PtTe/Cd₂SeTe(110) interface / ML-r2SCAN / interface energy E_int: 0.55 J/m^2
AlGa₃Sr₃ [C2/m, monoclinic] / ML-r2SCAN / formation enthalpy: -0.46 eV/atom
Au [Fm-3m], dilute Zr solute / ML-r2SCAN / enthalpy of solution from the pure element: -1.84 eV
CuNbSe₃Si₃ [P-3m1, trigonal], point defect V_Nb×, Nb-rich growth conditions / ML-r2SCAN / formation energy E_f: 4.17 eV
Sr2Cu4SnSb3 [P-4m2] / ML-r2SCAN / Drude plasma energy ħΩ_p: 3.88 eV
CGeTaV [P-3m1, trigonal] / ML-r2SCAN / ρ(300 K): 27.7 μΩ-cm
As₂BeSn [I-42d, tetragonal] / ML-r2SCAN / direction-averaged phonon thermal conductivity of the isotopically pure crystal at room temperature from the Boltzmann transport equation with r2SCAN: 27.1 W m-1 K-1
(1 1 0) Sr₂Ta₃ surface [I4/mmm, tetragonal] / ML-r2SCAN / surface energy γ: 0.74 J/m^2
BSr [Cmcm, orthorhombic] / ML-r2SCAN, from the Fermi surface / mean free-carrier plasma frequency ω_pl: 3.69 eV
(2 0 1) MnSi₂Zr surface [Pbam, orthorhombic] / ML-r2SCAN / surface energy γ: 1.90 J/m^2
Cu₄HfSi₈Zr₃ [P-1, triclinic], point defect V_Zr×, Zr-rich growth conditions / ML-r2SCAN / formation energy E_f: 3.94 eV
NiAl(110) on top of BaWO₄(001) / ML-r2SCAN+rVV10 with HSE06 band edges / Φ_Bn: 1.81 eV